Approximate values from a learned model (not simulated directly)

ML-r2SCAN+U and HSE06 run on GaIn3F6 in C2/m finished: ε(0) = 29.5